Rough figures, taken from calculations and perturbed at random.

Note on N at the O position next to C at the O position (N_O–C_O) in monoclinic Ga₂O₃ (remark: C_O–N_O(+4) may not be converged; the host may rearrange around C_O–N_O(+4); C_O(+5) may not be converged): binding energy (positive if they attract) (Fermi level at the host's own trapped hole's level) with approximate DFT-HSE06 is about -3.21 eV.
Result for a Zn substitutional next to a S substitutional (Zn_Si–S_Si) in diamond cubic Si, approximate DFT-HSE06 level, binding energy (positive if they attract) (S_Si(+1) + Zn_Si(-1) → S_Si–Zn_Si(0)): 2.73 eV.
For Sr at the Hf position next to Al at the Hf position (Sr_Hf–Al_Hf) in ZrHfO₄ (Pc, ordered alloy phase), the approximate DFT-HSE06 binding energy (positive if they attract) (Fermi level at the conduction band's bottom) is 0.42 eV.
The binding energy (positive if they attract) (Fermi level at mid-gap) that approximate DFT-HSE06 assigns to W at the In position next to Hf at the In position (W_In–Hf_In) in ZnGaInO₄ (P2/m, ordered alloy phase) (remark: Hf_In–W_In(+4) may not be converged; W_In(+3) may not be converged) is about -0.7 eV.
In this work, the binding energy (positive if they attract) (N_O(0) + v_Cu(-1) → N_O–v_Cu(-1)) for a Cu vacancy defect next to N at the O position (v_Cu–N_O) in cuprite (Cu₂O) at the approximate DFT-HSE06 level is about -0.07 eV.
If approximate DFT-r2SCAN is used for Sc at the Al position next to Li at the Al position (Sc_Al–Li_Al) in wurtzite AlN, the resulting binding energy (positive if they attract) (Li_Al(-2) + Sc_Al(0) → Li_Al–Sc_Al(-2)) is -0.3 eV.
Property: binding energy (positive if they attract) (F_O(+1) + H_i(-1) → F_O–H_i(0)); system: F on O's site next to interstitial H in MgO (Fm-3m); approximate DFT-HSE06 value: about 1.79 eV.
Using approximate DFT-r2SCAN, we find that the binding energy (positive if they attract) (P_Si(+1) + Si_Hf(0) → P_Si–Si_Hf(+1)) for P on Si's site next to Si on Hf's site in HfSiO4 (I41/amd) is about 0.5 eV.
For the binding energy (positive if they attract) (O_C(+2) + O_i(0) → O_C–O_i(+2)) for an O interstitial defect next to O at the C position (Oᵢ–O_C) in 4H-SiC (P6₃mc), the approximate DFT-r2SCAN value is 0.8 eV.
